# Predictions of a model fitted to DFT for possibly hypothetical materials

[ML-r²SCAN+rVV10 with HSE06 band edges] cubic ZrN (100)/cubic SrS (100) contact (remark: this method failed a lab check): barrier height ΦBn = 0.2 eV
[ML-r²SCAN+rVV10 with HSE06 band edges] P63/mmc NiSb(10-11) on I-42d AgAlTe2(110) (remark: this method failed a lab check): barrier height ΦBn = 1.2 eV
[ML-r²SCAN+rVV10 with HSE06 band edges] cubic YIr2 (100)/tetragonal SnO2 (110) contact, lattice match 3 (remark: this method failed a lab check): barrier height ΦBn = -0.4 eV
[ML-r²SCAN+rVV10 with HSE06 band edges] trigonal PtTe2 (0001)/rhombohedral PrAlO3 (10-14) contact (remark: this method failed a lab check; 4f levels left out): barrier height ΦBn = 2.3 eV
[ML-r²SCAN+rVV10 with HSE06 band edges] tetragonal Zr3Ge (110)/hexagonal PbI2 (0001) [4H polytype] contact (remark: this method failed a lab check): barrier height ΦBn = 0.5 eV
[ML-r²SCAN+rVV10 with HSE06 band edges] hexagonal Zn (0001)/orthorhombic Ag2GeS3 (100) contact (remark: this method failed a lab check): barrier height ΦBn = 0.3 eV
[ML-r²SCAN+rVV10 with HSE06 band edges] Fm-3m HfC(100) on Ia-3 Dy2O3(110) (remark: this method failed a lab check; 4f levels left out): barrier height ΦBn = 2.1 eV
[ML-r²SCAN+rVV10 with HSE06 band edges] trigonal IrGe4 (10-10)/orthorhombic Ag2GeS3 (100) contact (remark: this method failed a lab check): barrier height ΦBn = 0.5 eV
[ML-r²SCAN+rVV10 with HSE06 band edges] cubic Ag (110)/orthorhombic Na2S5 (011) contact (remark: this method failed a lab check): barrier height ΦBn = 1.3 eV
[ML-r²SCAN+rVV10 with HSE06 band edges] cubic LaMg3 (110)/hexagonal Si3N4 (10-10) contact (remark: this method failed a lab check): barrier height ΦBn = 3.3 eV
[ML-r²SCAN+rVV10 with HSE06 band edges] TiSi2 (111) [Fddd]/trigonal CaMg2Sb2 (0001) contact (remark: this method failed a lab check): barrier height ΦBn = 0.9 eV
[ML-r²SCAN+rVV10 with HSE06 band edges] tetragonal Pt2Si (101)/rhombohedral TlBiTe2 (0001) contact (remark: this method failed a lab check): barrier height ΦBn = -0.3 eV
[ML-r²SCAN+rVV10 with HSE06 band edges] hexagonal YB2 (10-10)/orthorhombic AlGaAs2 (010) [wurtzite (10-10)] contact, lattice match 2 (remark: this method failed a lab check): barrier height ΦBn = 0.9 eV
[ML-r²SCAN+rVV10 with HSE06 band edges] I4/mcm Nb5Si3(100) on Fm-3m KF(100) (remark: this method failed a lab check): barrier height ΦBn = 1.3 eV
[ML-r²SCAN+rVV10 with HSE06 band edges] cubic TiRu (100)/rhombohedral CaPdF6 (01-12) contact (remark: this method failed a lab check): barrier height ΦBn = 0.9 eV
[ML-r²SCAN+rVV10 with HSE06 band edges] tetragonal IrO2 (100)/monoclinic Nb2O5 (100) contact (remark: this method failed a lab check): barrier height ΦBn = 1.5 eV
[ML-r²SCAN+rVV10 with HSE06 band edges] cubic LaCd (100)/tetragonal Rb2HgO2 (001) contact (remark: this method failed a lab check): barrier height ΦBn = 0.8 eV
[ML-r²SCAN+rVV10 with HSE06 band edges] Fm-3m Pt(111) on I-42d AgAlS2(101) (remark: this method failed a lab check): barrier height ΦBn = 1.8 eV
[ML-r²SCAN+rVV10 with HSE06 band edges] cubic ThRh3 (110)/cubic Cu3NbSe4 (100) contact (remark: this method failed a lab check): barrier height ΦBn = 0.8 eV
[ML-r²SCAN+rVV10 with HSE06 band edges] cubic TmTl (100)/orthorhombic Ba3GeO (010) contact (remark: this method failed a lab check; 4f levels left out): barrier height ΦBn = 0.4 eV
[ML-r²SCAN+rVV10 with HSE06 band edges] P-3m1 Co2AlSi2(0001) on R-3m RbNdSe2(0001) (remark: this method failed a lab check; 4f levels left out): barrier height ΦBn = 2.5 eV
[ML-r²SCAN+rVV10 with HSE06 band edges] P42/mnm TaO2(110) on P-421m BaSe3(001) (remark: this method failed a lab check): barrier height ΦBn = 0.6 eV
[ML-r²SCAN+rVV10 with HSE06 band edges] monoclinic HfTe3 (001)/tetragonal CdSiAs2 (110) contact (remark: this method failed a lab check): barrier height ΦBn = 1.2 eV
[ML-r²SCAN+rVV10 with HSE06 band edges] tetragonal CuAl2 (110)/SiO2 (101) [P43212] contact, lattice match 2 (remark: this method failed a lab check): barrier height ΦBn = 2.7 eV
[ML-r²SCAN+rVV10 with HSE06 band edges] tetragonal TiAlN2 (001) [rock salt (100)]/rhombohedral CuGaO2 (01-12) contact (remark: this method failed a lab check): barrier height ΦBn = 0.4 eV
[ML-r²SCAN+rVV10 with HSE06 band edges] hexagonal Cr2AlC (0001)/hexagonal InGaO3 (10-10) contact (remark: this method failed a lab check): barrier height ΦBn = 0.2 eV
[ML-r²SCAN+rVV10 with HSE06 band edges] P6/mmm SrAg5(0001) on Pm-3m BaSnO3(100) (remark: this method failed a lab check): barrier height ΦBn = -0.5 eV
[ML-r²SCAN+rVV10 with HSE06 band edges] Pm-3m Sr3SnO(110) on R-3 Ba2BiSbO6(11-20) (remark: this method failed a lab check): barrier height ΦBn = 0.4 eV
[ML-r²SCAN+rVV10 with HSE06 band edges] cubic RhSi (110)/cubic Ca2Nb2O7 (110) contact (remark: this method failed a lab check): barrier height ΦBn = 0.6 eV
[ML-r²SCAN+rVV10 with HSE06 band edges] P-31c Ti3O(10-11) on R-3m MgCN2(01-12) (remark: this method failed a lab check): barrier height ΦBn = 1.5 eV
[ML-r²SCAN+rVV10 with HSE06 band edges] cubic Ag (100)/tetragonal Rb2HgO2 (001) contact (remark: this method failed a lab check): barrier height ΦBn = 2.6 eV
[ML-r²SCAN+rVV10 with HSE06 band edges] cubic ZrC (100)/orthorhombic Sr3As4 (010) contact (remark: this method failed a lab check): barrier height ΦBn = 0.6 eV